compound, space group, functional, longitudinal sound velocity [km s⁻¹]
Ni5Mo6Pt8W3, P3m1, ML-r2SCAN, 5.2
Li-Pd-Mg compound LiPd2Mg, I4/mmm, ML-r2SCAN, 4.7
actinium protactinium neptunium nitride Ac2PaNpN6, P21/c, ML-r2SCAN, 4.8
SnVO2, C2/m, ML-r2SCAN+U, 5.9